| Formula | Space group | System | Functional | Remark | Result |
|---|---|---|---|---|---|
| MgTi3Se6 | C2/m | - | ML-r2SCAN+rVV10 | - | shear modulus of elasticity 37 GPa |
| Rh2SiSb | P21/m | - | ML-r2SCAN meta-GGA | - | shear modulus of elasticity 80 GPa |
| Al2In3Ga3Sb8 | P-62c | (10-11) surface plane | an ML model of the study of adsorption in HSE06 (starting from r2SCAN's structures) | - | energy of adsorption of CO from the Heyd–Scuseria–Ernzerhof (HSE06) functional -0.5 eV |
| Pt3Sn(111) on ZrO2(001) (tetragonal zirconia structure) | - | - | ML-r2SCAN+rVV10 | this method failed a lab check | work of separation 0.9 J/m2 |
| BaLa2O4 | Pnma | O migration by the vacancy mechanism, charge: -2, path: the easiest | ML-HSE06 on a learned potential's paths | - | migration barrier 0.4 eV |
| MgZr3 | I4/mmm | (101) surface plane | ML-r2SCAN meta-GGA | - | work function Φ 3.6 eV |
| NaCu2TaS4 | P-42m | - | ML-r2SCAN+rVV10 | - | incompressibility 27 GPa |
| Ba7Bi2As4Au4 | Pmmm | - | ML-DFT (PBEsol) | - | resistivity ρ at 300 K 71 uOhm cm |
| Pt2RhSi | C2/m | (31-5) surface plane | ML-RPBE | - | ΔE_O (RPBE) 0.6 eV |
| BaCu2Se2(001) on TaON(100) | - | - | ML-r2SCAN+rVV10 with HSE06 band edges | - | ΔEv (film relative to the substrate) 2.3 eV |
| AlGaSb (Al fraction 0.25)/AlAsSb (Sb fraction 0.9375) heterojunction grown on InAs(001) | - | - | ML-HSE06 + SOC | this method failed a lab check | ΔEc (second layer relative to the first layer) 0.2 eV |
| SNF7 | F23 | - | ML-r2SCAN+rVV10 | - | electron band mass 2.1 m0 |
| Zr6InBi2 | P-62m | (0001) surface plane | ML-DFT (PBEsol) | - | E_surf 1.6 J/m2 |
| MnTiGeO5 | Pnnm | (101) surface plane | ML-r2SCAN+U | - | VBM depth below vacuum 5.4 eV |
| magnesium germanium nitride | P41212 | - | ML-r2SCAN+rVV10 | - | formation energy from the elements -0.7 eV atom⁻¹ |
| GeHfO4 | R3 | - | ML-r2SCAN, quasi-harmonic to first order | - | r2SCAN-calculated average linear thermal expansivity at T = 300 K 2 ×10⁻⁶ K⁻¹ |
| RaPdO2 | Cmcm | (010) surface plane, from the bulk band edges | ML-HSE06 hybrid DFT | - | VBM depth below vacuum 3.2 eV |
| P63/mmc GaS(0001) on F-43m GaAs(111)B, fit 2 | - | - | ML-r2SCAN+rVV10 with HSE06 band edges | - | ΔEv (film relative to the substrate) -1.8 eV |
| SrZr0.5Sn0.5O3/Ba0.5Pb0.5HfO3 heterojunction grown on BaTiO3(001) | - | - | an ML model of a dielectric-dependent hybrid + SOC | this method failed a lab check | ΔEv (first layer relative to the second layer) -1.1 eV |
| Cu2HfTe3 | C2/m | Mg-on-Cu substitution | ML-HSE06 hybrid DFT | further charges may be stable | (+/0) CTL above the VBM 0.4 eV |
| cadmium orthovanadate | Pmc21 | neutral O monovacancy, O-rich | ML-r2SCAN meta-GGA | - | defect formation enthalpy ΔHf 4.2 eV |
| barium disulfide | I4/mmm | - | ML-r2SCAN and PBEsol+U | - | static dielectric constant κ 11 |
| Al2Si2O7 | Fd-3m | interstitial H | an ML model of the study of a defect (r2SCAN, against HSE06's band edges, with one trapped carrier's self-interaction removed) | further charges may be stable | defect formation energy E_f (EF at midgap, most favorable chemical potentials) 2.1 eV |
| LaMn2O5 | Pbam | - | ML-r2SCAN+U and HSE06 | - | ε_inf 5.2 |
| Li2O(111) covered by Os(0001) | - | - | ML-r2SCAN+rVV10 with HSE06 band edges | - | n-type Schottky barrier 5.4 eV |
| C9H14BrNO | Cc | - | ML-HSE06 hybrid DFT | - | predicted band gap 4.8 eV |
| monolayer GeS on NbC(100) | - | - | ML-r2SCAN+rVV10 | - | work of adhesion W_adh for rigid separation 0.8 J/m2 |
| BaSr2GaO4F | I4/mcm | O vacancy | ML-HSE06 hybrid DFT | further charges may be stable | (+/0) CTL above the VBM 2.8 eV |
| CsCdInTe3 | Cmcm | N-on-Cs substitution, in the growth that favours it most | ML-r2SCAN+rVV10 with HSE06 band edges | further charges may be stable | defect formation energy with EF halfway between the VBM and CBM 3.3 eV |
| Ba14Ra7Tc12O45 | P21/c | - | ML-r2SCAN+U | - | shear modulus of elasticity 58 GPa |
| amorphous bismuth hafnium oxynitride (Hf/(Bi+Hf) = 0.08, N/(N+O) = 0.18) | - | - | ML-r2SCAN meta-GGA | a learned potential made the glass | total dielectric constant (electronic + ionic) 26 |
| SrPt2Bi2 | P21/m | - | ML-r2SCAN meta-GGA | - | formation energy from the elements -0.6 eV atom⁻¹ |